Estimated by a model fitted to DFT

Crystal; Functional; Remark; Work of separation [J/m²]
P4mm BaTiO3(110)/Pnma Na2S5(110) stack; ML-estimated r²SCAN+rVV10; -; 0.54
Cmcm TiSi2(010)/P6_3/mmc YSF(10-10) stack; ML-estimated r²SCAN+rVV10; this method failed a lab check: work of separation; 1.1
Pm-3m ScPd3(110) on Fm-3m PbTe(110); ML-estimated r²SCAN+rVV10; this method failed a lab check: work of separation; 1.88
Pmmn Cu3Al(100)/Pnma Ni3B(001) stack; ML-estimated r²SCAN+rVV10; -; 3.9
Cmcm CaAg(010) on Pm-3m TbMg(110); ML-estimated r²SCAN+rVV10; -; 1.1
Pmn2_1 WTe2(001)/P6/mmm NbAu2(10-10) stack; ML-estimated r²SCAN+rVV10; -; 1.65
P-6m2 WN(10-12) on F-43m ZnSe(100); ML-estimated r²SCAN+rVV10; this method failed a lab check: work of separation; 2.44
TiN(001) in contact with RuB2(210); ML-estimated r²SCAN+rVV10; this method has passed no lab check, and failed one on pairs that react; 1.85
I4/mcm Ta2B(001)/P3_121 Te(10-10) stack; ML-estimated r²SCAN+rVV10; this method failed a lab check: work of separation; 3.31
Fd-3m YPt2(111)/P6/mmm TaB2(0001) stack; ML-estimated r²SCAN+rVV10; -; 4.85
P2_13 RhSi(110)/Pm-3m AuZn(110) stack; ML-estimated r²SCAN+rVV10; -; 2.37
Pmn2_1 TaIrTe4(001)/P6_3/mmc NiSb(10-11) stack; ML-estimated r²SCAN+rVV10; -; 1.2
C2/m CuNbO3(110)/F-43m BP(100) stack; ML-estimated r²SCAN+rVV10; -; 2.96
R-3m Bi(01-12) on Fd-3m ZrMo2(111); ML-estimated r²SCAN+rVV10; -; 3.01
P-6m2 MoP(0001) on R3m BaTiO3(11-20); ML-estimated r²SCAN+rVV10; this method failed a lab check: work of separation; 1.86
P6_3/mmc Be(0001)/P4_2/mnm MgH2(101) stack; ML-estimated r²SCAN+rVV10; this method failed a lab check: work of separation; 1.11
P6_3/mmc Ti(10-10)/Pnma ThSe2(101) stack; ML-estimated r²SCAN+rVV10; this method failed a lab check: work of separation; 2.24
Fm-3m ThP(100)/Fm-3m NaCl(100) stack; ML-estimated r²SCAN+rVV10; this method failed a lab check: work of separation; 0.28
P6_3/mmc Zn(0001)/I4/mcm Ir3Si(110) stack; ML-estimated r²SCAN+rVV10; -; 3.94
Fm-3m Ag(100) on Pm-3m Ni3Si(100); ML-estimated r²SCAN+rVV10; -; 2.99
Pm-3m NiAl(111) on Cmcm TiSi2(010); ML-estimated r²SCAN+rVV10; -; 4.03
Cr(110) in contact with LiTaO3(11−20); ML-estimated r²SCAN+rVV10; this method failed a lab check: a work of adhesion's change between two substrates; 2.08
Co(0001) in contact with LiGaO2(100); ML-estimated r²SCAN+rVV10; this method failed a lab check: a work of adhesion's change between two substrates; 1.81
Pa-3 MgTe2(100)/Pnna GeAsSe(001) stack; ML-estimated r²SCAN+rVV10; -; 0.24